# Learned estimates of DFT results (not first-principles results)

ML-r2SCAN+rVV10 with HSE06 band edges gives orthorhombic CaAg(111)/tetragonal Ga$_2$AsP(001) [zincblende (100)] (remark: this method failed a lab check) a Schottky barrier height for holes of 0.82 eV. ML-r2SCAN+rVV10 with HSE06 band edges predicts that Fm-3m Rh(100) on I-42d CdSiSb2(100) (remark: this method failed a lab check) has a Schottky barrier height for holes of 0.07 eV. ML-r2SCAN+rVV10 with HSE06 band edges gives Cmcm YGe3(021) on Fdd2 TiP2S6(100) (remark: this method failed a lab check) a Schottky barrier height for holes of 1.82 eV. ML-r2SCAN+rVV10 with HSE06 band edges predicts that GdFeO3-type SrRuO$_3$(010)/zinc-blende BN(110) (remark: this method failed a lab check) has a Schottky barrier height for holes of 2.15 eV. ML-r2SCAN+rVV10 with HSE06 band edges predicts that tetragonal ZrH$_2$(112)/InSe(0001) (P6$_3$/mmc) (remark: this method failed a lab check) has a Schottky barrier height for holes of 0.87 eV. ML-r2SCAN+rVV10 with HSE06 band edges predicts that D019 Ti$_3$Al(0001)/cubic SrF$_2$(111) (remark: this method failed a lab check) has a Schottky barrier height for holes of 7.25 eV. ML-r2SCAN+rVV10 with HSE06 band edges gives hexagonal V$_2$AlC(0001)/orthorhombic Ca$_3$GeO(121) (remark: this method failed a lab check) a Schottky barrier height for holes of -0.17 eV. ML-r2SCAN+rVV10 with HSE06 band edges predicts that tetragonal Mo$_2$B(001)/cubic ScN(100) (remark: this method failed a lab check) has a Schottky barrier height for holes of 1.04 eV. ML-r2SCAN+rVV10 with HSE06 band edges gives Fm-3m ZrN(100) on I41/a BaWO4(001) (remark: this method failed a lab check) a Schottky barrier height for holes of 5.54 eV. ML-r2SCAN+rVV10 with HSE06 band edges predicts that hexagonal Re(0001)/rhombohedral B$_6$P(0001) (remark: this method failed a lab check) has a Schottky barrier height for holes of 1.91 eV. ML-r2SCAN+rVV10 with HSE06 band edges predicts that monoclinic MoTe$_2$(001)/rhombohedral Bi$_2$GeTe$_4$(0001) (remark: this method failed a lab check) has a Schottky barrier height for holes of 0.39 eV. ML-r2SCAN+rVV10 with HSE06 band edges predicts that cubic FeRh(110)/cubic LaAlO$_3$(110) (remark: this method failed a lab check) has a Schottky barrier height for holes of 3.67 eV. ML-r2SCAN+rVV10 with HSE06 band edges gives Fd-3m ZrW2(111) on Pbam Bi2Al4O9(010) (remark: this method failed a lab check) a Schottky barrier height for holes of 3.19 eV. ML-r2SCAN+rVV10 with HSE06 band edges gives P-3m1 Ta2C(0001) on Fm-3m BaSe(100) (remark: this method failed a lab check) a Schottky barrier height for holes of 2.62 eV. ML-r2SCAN+rVV10 with HSE06 band edges predicts that A15 Nb$_3$Te(110)/α-CaF$_2$(111) (remark: this method failed a lab check) has a Schottky barrier height for holes of 7.24 eV. ML-r2SCAN+rVV10 with HSE06 band edges predicts that δ-TaNi$_3$(001)/B1 MgO(100) (remark: this method failed a lab check) has a Schottky barrier height for holes of 3.65 eV. ML-r2SCAN+rVV10 with HSE06 band edges gives hexagonal Pm(0001)/cubic C(111) (remark: this method failed a lab check; 4f levels left out) a Schottky barrier height for holes of 1.21 eV. ML-r2SCAN+rVV10 with HSE06 band edges gives Fm-3m Co2MnSn(100) on P42/mnm MgF2(100) (remark: this method failed a lab check) a Schottky barrier height for holes of 7.22 eV. ML-r2SCAN+rVV10 with HSE06 band edges predicts that hexagonal Ru(10$\bar{1}$0)/hexagonal InGaO$_3$(11$\bar{2}$0) (remark: this method failed a lab check) has a Schottky barrier height for holes of 3.03 eV. ML-r2SCAN+rVV10 with HSE06 band edges gives I4/mmm NbGa3(112) on Fm-3m Mg2Ge(111) (remark: this method failed a lab check) a Schottky barrier height for holes of 0.36 eV. ML-r2SCAN+rVV10 with HSE06 band edges gives P63/mmc Cr2AlC(0001) on R3m MoS2(0001) (remark: this method failed a lab check) a Schottky barrier height for holes of 0.74 eV. ML-r2SCAN+rVV10 with HSE06 band edges predicts that C2/m CuAl(001) on P4/nmm NaMgAs(001) (remark: this method failed a lab check) has a Schottky barrier height for holes of 1.23 eV. ML-r2SCAN+rVV10 with HSE06 band edges predicts that cubic HfN(100)/orthorhombic Bi$_2$GeO$_5$(100) (remark: this method failed a lab check) has a Schottky barrier height for holes of 2.73 eV. ML-r2SCAN+rVV10 with HSE06 band edges gives orthorhombic Y$_3$Ge$_4$(001)/cubic BeSe(110) (remark: this method failed a lab check) a Schottky barrier height for holes of 2.09 eV. ML-r2SCAN+rVV10 with HSE06 band edges gives hexagonal TiB$_2$(10$\bar{1}$1)/orthorhombic ZrGeTe$_4$(010) (remark: this method failed a lab check) a Schottky barrier height for holes of 0.32 eV. ML-r2SCAN+rVV10 with HSE06 band edges gives Pm-3m TbZn(100) on Fd-3m Ge(110) (remark: this method failed a lab check; 4f levels left out) a Schottky barrier height for holes of 0.09 eV. ML-r2SCAN+rVV10 with HSE06 band edges predicts that I41/amd Zr9S2(101) on Pbam Bi2Al4O9(001), fit 2 (remark: this method failed a lab check) has a Schottky barrier height for holes of 3.09 eV. ML-r2SCAN+rVV10 with HSE06 band edges predicts that Pnma IrSi(010) on Pm-3m Na3OCl(100) (remark: this method failed a lab check) has a Schottky barrier height for holes of 3.14 eV. ML-r2SCAN+rVV10 with HSE06 band edges gives tetragonal MoSi$_2$(001)/tetragonal Sr$_4$P$_2$O(001), fit 3 (remark: this method failed a lab check) a Schottky barrier height for holes of 1.36 eV. ML-r2SCAN+rVV10 with HSE06 band edges gives TiSi$_2$(001) (Cmcm)/tetragonal CdZnTe$_2$(100) [zincblende (110)] (remark: this method failed a lab check) a Schottky barrier height for holes of 0.93 eV. ML-r2SCAN+rVV10 with HSE06 band edges gives orthorhombic CuSe$_2$(010)/hexagonal MoSe$_2$(0001) (remark: this method failed a lab check) a Schottky barrier height for holes of 0.40 eV. ML-r2SCAN+rVV10 with HSE06 band edges gives cubic FeRh(100)/cubic NaCl(100) (remark: this method failed a lab check) a Schottky barrier height for holes of 4.83 eV.